Machine-learning estimates, not calculations

crystal & method & remark & work of separation [J/m²] \\
\hline
Mo2GaC(10-12) [P63/mmc] on tantalum nitride (10-10) [P-6m2] & ML-predicted r²SCAN+rVV10 & - & 2.33 \\
R-3c Al2O3(11-23) on Pnma SrCaSi(001) & ML-predicted r²SCAN+rVV10 & - & 1.76 \\
palladium(100) [Fm-3m] on rhenium(10-11) [P63/mmc] & ML-predicted r²SCAN+rVV10 & - & 5.09 \\
Pm-3m NiAl(110) on P-6m2 WN(10-12) & ML-predicted r²SCAN+rVV10 & - & 3.49 \\
CuZn(110) on top of C-terminated Ti3AlC(111) (antiperovskite type) & ML-predicted r²SCAN+rVV10 & this method has passed no lab check, and failed one on pairs that react & 3.05 \\
Pd4Se(100) [P-421c] on Ni3Sn4(001) [C2/m] & ML-predicted r²SCAN+rVV10 & - & 3.23 \\
Fe3Al2Si4(001) [Cmcm] on TlErS2(0001) [R-3m] & ML-predicted r²SCAN+rVV10 & this method failed a lab check: work of separation & 0.7 \\
ZrRu(111) [Pm-3m] on copper zinc germanium selenide (001) [I-42m] & ML-predicted r²SCAN+rVV10 & this method failed a lab check: work of separation & 2.61 \\
TaNi3(010) [Pmmn] on TmNiSb(100) [F-43m] & ML-predicted r²SCAN+rVV10 & this method failed a lab check: work of separation & 3.75 \\
nickel monoaluminide (111) [Pm-3m] on hafnium oxide (001) [P42/nmc] & ML-predicted r²SCAN+rVV10 & this method failed a lab check: work of separation & 1.41 \\
strontium titanate (100) [Pm-3m] on aluminum arsenide (110) [F-43m] & ML-predicted r²SCAN+rVV10 & - & 1.03 \\
copper(111) [Fm-3m] on Ni3Ge(100) [Pm-3m] & ML-predicted r²SCAN+rVV10 & - & 4.26 \\